# Learned estimates of DFT results

At the ML-r²SCAN shifted to the HSE06 gap level, monoclinic Fr$_{3}$CsNb$_{2}$F$_{14}$ (P2$_{1}$) shows a direct absorption at 589 nm of 0 per μm.
At the ML-r²SCAN+U+rVV10 shifted to the HSE06 gap level, rhombohedral Ca$_{2}$VCl$_{6}$ (R-3) shows a direct absorption at 589 nm of 0 per μm.
According to ML-r²SCAN shifted to the HSE06 gap, monoclinic KSbP$_{2}$ (C2/c) has a direct absorption at 589 nm of 2 per μm.
At the ML-r²SCAN+rVV10 shifted to the HSE06 gap level, tetragonal Al$_{14}$Ga$_{2}$Ge$_{8}$Te$_{7}$O (P-4m2) shows a direct absorption at 589 nm of 4 per μm.
At the ML-r²SCAN shifted to the HSE06 gap level, orthorhombic CaMgTiO$_{4}$ (Pnma) shows a direct absorption at 589 nm of 0 per μm.
At the ML-r²SCAN+rVV10 shifted to the HSE06 gap level, Cs2PuBr4Cl2 (C2/m) shows a direct absorption at 589 nm of 0 per μm.
According to ML-r²SCAN+rVV10 shifted to the HSE06 gap, HgGeS (P1) has a direct absorption at 589 nm of 30 per μm.
At the ML-r²SCAN+rVV10 shifted to the HSE06 gap level, tetragonal Nb$_{2}$Fe$_{2}$SnTe (P-4m2) shows a direct absorption at 589 nm of 20 per μm.
At the ML-r²SCAN+rVV10 shifted to the HSE06 gap level, monoclinic Cs$_{12}$AlInAs$_{3}$P$_{3}$ (P2$_{1}$/m) shows a direct absorption at 589 nm of 11 per μm.
At the ML-r²SCAN+rVV10 shifted to the HSE06 gap level, CsLiCu2I4 (P1) shows a direct absorption at 589 nm of 0 per μm.
According to ML-r²SCAN shifted to the HSE06 gap, Ba3Ce2HfN6 (C2/m) has a direct absorption at 589 nm of 13 per μm.
At the ML-r²SCAN+rVV10 shifted to the HSE06 gap level, trigonal Ca$_{2}$SnSe$_{3}$ (P-3m1) shows a direct absorption at 589 nm of 0 per μm.
According to ML-r²SCAN+rVV10 shifted to the HSE06 gap, Rb2CeYPo4 (P2/m) has a direct absorption at 589 nm of 0 per μm.
At the ML-r²SCAN+U shifted to the HSE06 gap level, monoclinic Cu$_{4}$FeTiO$_{6}$ (Cc) shows a direct absorption at 589 nm of 7 per μm.
According to ML-r²SCAN+U shifted to the HSE06 gap, triclinic BaGdBiNiO$_{6}$ (P1) has a direct absorption at 589 nm of 0 per μm.
According to ML-r²SCAN shifted to the HSE06 gap, SrB5O7F3 (Cmc21) has a direct absorption at 589 nm of 0 per μm.
At the ML-r²SCAN shifted to the HSE06 gap level, monoclinic NaPuO$_{4}$ (P2$_{1}$/c) shows a direct absorption at 589 nm of 0 per μm.
According to ML-r²SCAN+rVV10 shifted to the HSE06 gap, orthorhombic C$_{10}$H$_{12}$I$_{6}$As$_{4}$S (Fdd2) has a direct absorption at 589 nm of 0 per μm.
According to ML-r²SCAN+U shifted to the HSE06 gap, monoclinic Ca$_{3}$Sr$_{5}$MnTi$_{7}$O$_{24}$ (Cm) has a direct absorption at 589 nm of 0 per μm.
At the ML-r²SCAN+U shifted to the HSE06 gap level, trigonal Ni$_{2}$Sc$_{2}$O$_{5}$ (P-3) shows a direct absorption at 589 nm of 0 per μm.
At the ML-r²SCAN+rVV10 shifted to the HSE06 gap level, rhombohedral ScSbS$_{3}$ (R-3) shows a direct absorption at 589 nm of 2 per μm.
At the ML-r²SCAN+rVV10 shifted to the HSE06 gap level, monoclinic Tl$_{4}$Hg$_{2}$IBr$_{4}$Cl$_{3}$ (C2) shows a direct absorption at 589 nm of 0 per μm.
At the ML-r²SCAN shifted to the HSE06 gap level, monoclinic FrRe$_{3}$IrO$_{6}$F$_{14}$ (P2$_{1}$) shows a direct absorption at 589 nm of 0 per μm.
At the ML-r²SCAN+rVV10 shifted to the HSE06 gap level, triclinic C$_{26}$H$_{22}$Br$_{2}$Cl$_{2}$O$_{2}$ (P-1) shows a direct absorption at 589 nm of 0 per μm.
At the ML-r²SCAN+rVV10 shifted to the HSE06 gap level, orthorhombic PuSI (Pmmn) shows a direct absorption at 589 nm of 0 per μm.
According to ML-r²SCAN+rVV10 shifted to the HSE06 gap, monoclinic Ba$_{4}$AsSbBr$_{2}$ (P2/m) has a direct absorption at 589 nm of 9 per μm.
At the ML-r²SCAN shifted to the HSE06 gap level, K3YV2O8 (P-3m1) shows a direct absorption at 589 nm of 0 per μm.
According to ML-r²SCAN shifted to the HSE06 gap, orthorhombic Nd$_{7}$VO$_{4}$Se$_{8}$ (Pbam) has a direct absorption at 589 nm of 0 per μm.
At the ML-r²SCAN shifted to the HSE06 gap level, monoclinic InMoBO$_{6}$ (P2$_{1}$) shows a direct absorption at 589 nm of 0 per μm.
According to ML-r²SCAN+rVV10 shifted to the HSE06 gap, monoclinic CeTlGe$_{2}$Pd$_{2}$Se$_{8}$S (P2$_{1}$/c) has a direct absorption at 589 nm of 3 per μm.
At the ML-r²SCAN+rVV10 shifted to the HSE06 gap level, C4H6Br4Li2N2O11S4 (P-1) shows a direct absorption at 589 nm of 0 per μm.
At the ML-r²SCAN+rVV10 shifted to the HSE06 gap level, In3SeCl7 (P3m1) shows a direct absorption at 589 nm of 0 per μm.